formula, space group, system, method, remark, result
cubic HoAuSn(110)/cubic silicon(111) heterojunction, -, -, ML-r2SCAN+rVV10 with HSE06 band edges, 4f levels left out, valence offset (film less substrate) 0.64 eV
Tl2Ag2US4, C2/m, interstitial N, "an ML model of the study of a defect (r2SCAN+rVV10, against HSE06's band edges)", further charges may be stable, "defect's formation energy in mid-gap, under the growth that favours it 2.94 eV"
Tb2Mg3Zn15Au6, "P31m, trigonal", -, ML-r²SCAN, -, bulk modulus 95 GPa
RbSbO3, "C2/m, monoclinic", Dy atom occupying a Sb lattice site (DySb), ML-HSE, further charges may be stable; 4f levels left out, transition level above valence band (+1/0) 0.98 eV
LiScO2(11-20) surface, "R-3m, rhombohedral", -, an ML model of the study of adsorption in HSE06 (starting from r2SCAN's structures), -, adsorption energy of H2O by HSE06 -0.82 eV
LaRu4Bi12, "Im-3, cubic", -, ML-r²SCAN, -, mean linear thermal expansion at 300 K 10.6 ppm/K
AuSn on a beryllium telluride (001) substrate, -, -, ML-r2SCAN with HSE06 band edges, this method failed a lab check, electron barrier 1.78 eV
hexagonal cadmium bromide (0001) [4H polytype]/Rb2Te3(110) (Cmc21) heterojunction, -, -, ML-r2SCAN+rVV10 with HSE06 band edges, -, valence offset (film less substrate) -3.29 eV
BaScNb2Co2Sn3, "R3, rhombohedral", -, ML-r²SCAN, without LO-TO splitting, highest zone-center phonon 259 cm⁻¹
CdAu2SnS4, "P-42c, tetragonal", -, ML-r²SCAN, -, bulk modulus 25.0 GPa
Mg2ZnUO6, "R3, rhombohedral", at 300 K, ML-r²SCAN, -, isotopically pure lattice thermal conductivity 3.8 W/(m K)
platinum(111) bonded to W-terminated ditungsten boride (001) (CuAl2 type), -, -, ML-r2SCAN+rVV10, this method failed a lab check, work of separation 5.93 J/m²
C13H8LiF3N4O3S2, P-1, -, ML-r2SCAN+rVV10, -, estimated band gap 2.71 eV
"amorphous TeO2–PbO (78 mol% TeO2, 22 mol% PbO)", -, -, ML-r²SCAN, a learned potential made the glass, static dielectric constant 23.2
vanadium tetraphosphide on a silicon(110) substrate, -, -, ML-r2SCAN with HSE06 band edges, this method failed a lab check, electron barrier 0.36 eV
cubic lithium(100) deposited on tetragonal dizirconium silicide (001), -, -, ML-r2SCAN+rVV10, this method failed a lab check, work of separation 1.93 J/m²
trigonal AgScSe2(0001)/trigonal Mg4Nb2O9(0001) heterojunction, -, -, ML-r2SCAN+rVV10 with HSE06 band edges, -, valence offset (film less substrate) 2.89 eV
Mn2FePt2Pd2Pb(001) surface, "Pmmn, orthorhombic", -, an ML model of the study of adsorption in HSE06 (starting from r2SCAN's structures), -, adsorption energy of O by HSE06 1.39 eV
Cs2PbNb6F18(01-12) surface, "R-3, rhombohedral", -, ML-RPBE, -, adsorption energy of OH by RPBE -0.26 eV
InAlTe, P3m1, -, ML-r2SCAN+rVV10, -, formation energy -0.17 eV per atom
BaGa2SiSe5, "Fdd2, orthorhombic", La atom occupying a Ba lattice site (LaBa), ML-r2SCAN+rVV10 with HSE06 band edges, further charges may be stable, transition level above valence band (+1/0) 2.31 eV
BaV2O6, "P21/c, monoclinic", -, ML-HSE, -, electronic permittivity 4.71
CoMnO4(100) surface, "C2/m, monoclinic", -, ML-r²SCAN, -, surface energy 0.38 J/m²
KV(HPO3)2, "Cmc21, orthorhombic", -, ML-r2SCAN+U and HSE06, -, static dielectric constant 6.7
HfTiO4, "P2/c, monoclinic", "N atom occupying an O lattice site (NO), in the growth that favours it most", ML-r2SCAN with HSE06 band edges, further charges may be stable, formation energy with Fermi level in mid gap 1.95 eV
amorphous Ge41Se10S49 (at.%), -, -, an ML model of a learned potential, -, density 3.41 g/cm³
BaSnGeO5, C2/c, O vacancy, ML-r2SCAN with HSE06 band edges, further charges may be stable, transition level above valence band (0/-1) 4.10 eV
Sr3Ca9Zn8O20, P-4m2, -, ML-r²SCAN, -, bulk modulus 124 GPa
interface of PbHf0.25Ti0.75O3 with silver tantalate on LaScO3(001), -, -, an ML model of a dielectric-dependent hybrid + SOC, this method failed a lab check, hole barrier from the first layer into the second 0.36 eV
monolayer lead iodide/niobium disulfide interface, -, -, ML-r2SCAN+rVV10 with HSE06 band edges, this method failed a lab check, electron barrier 1.93 eV
interface of Si0.25Ge0.75 with In0.375Al0.125Ga0.5As0.9375Sb0.0625 on Si0.90625Ge0.09375(001), -, -, ML-HSE06 + SOC, this method failed a lab check, hole barrier from the first layer into the second 0.11 eV
Rb3NbTe2Se2, "Fmm2, orthorhombic", -, ML-r2SCAN+rVV10, -, electron effective mass 1.03 electron masses